# Machine-learning estimates for possibly hypothetical materials (not calculations)

1. non-crystalline Si–La–O–N (35.1 at.% Si, 4.8 at.% La, 25.2 at.% O and 34.8 at.% N): ML-r²SCAN with HSE06's shift (remark: a learned potential made the glass; this method failed a lab check) estimated E_g (Tauc) 4.79 eV
2. non-crystalline TaTeS (atomic ratio Ta:Te:S = 9:37:54): ML-r²SCAN with HSE06's shift (remark: a learned potential made the glass; this method failed a lab check) estimated E_g (Tauc) 0.84 eV
3. non-crystalline Al–Ta–Ti–O (20.2 at.% Al, 11.1 at.% Ta, 3.5 at.% Ti and 65.2 at.% O): ML-r²SCAN with HSE06's shift (remark: a learned potential made the glass; this method failed a lab check) estimated E_g (Tauc) 4.50 eV
4. non-crystalline InGeTe (atomic ratio In:Ge:Te = 28:37:35): ML-r²SCAN with HSE06's shift (remark: a learned potential made the glass; this method failed a lab check) estimated E_g (Tauc) 0.27 eV
5. non-crystalline Ta–Si–Sr–O (15.3 at.% Ta, 10.3 at.% Si, 7.7 at.% Sr and 66.7 at.% O): ML-r²SCAN with HSE06's shift (remark: a learned potential made the glass; this method failed a lab check) estimated E_g (Tauc) 5.05 eV
6. amorphous Se48Al45W7 oxide: ML-r²SCAN with HSE06's shift (remark: a learned potential made the glass; this method failed a lab check) estimated E_g (Tauc) 4.62 eV
7. amorphous Ga68Ge7Se25: ML-r²SCAN with HSE06's shift (remark: a learned potential made the glass; this method failed a lab check) estimated E_g (Tauc) 0.81 eV
8. non-crystalline Te–Zn–Hf–Si–O (26.6 at.% Te, 3.8 at.% Zn, 2.4 at.% Hf, 1.7 at.% Si and 65.4 at.% O): ML-r²SCAN with HSE06's shift (remark: a learned potential made the glass; this method failed a lab check) estimated E_g (Tauc) 3.69 eV
9. non-crystalline Ta–Ti–Zr–Si–O (19.5 at.% Ta, 4.5 at.% Ti, 3.3 at.% Zr, 2.7 at.% Si and 69.9 at.% O): ML-r²SCAN with HSE06's shift (remark: a learned potential made the glass; this method failed a lab check) estimated E_g (Tauc) 4.51 eV
10. non-crystalline Si–Ca–O–N (24.6 at.% Si, 15.7 at.% Ca, 48.9 at.% O and 10.7 at.% N): ML-r²SCAN with HSE06's shift (remark: a learned potential made the glass; this method failed a lab check) estimated E_g (Tauc) 5.61 eV
11. amorphous Sb₀.₆₉Te₀.₁₈Si₀.₁₃: ML-r²SCAN with HSE06's shift (remark: a learned potential made the glass; this method failed a lab check) estimated E_g (Tauc) 0.27 eV
12. non-crystalline Al–B–O (34 at.% Al, 6 at.% B and 60 at.% O): ML-r²SCAN with HSE06's shift (remark: a learned potential made the glass; this method failed a lab check) estimated E_g (Tauc) 5.83 eV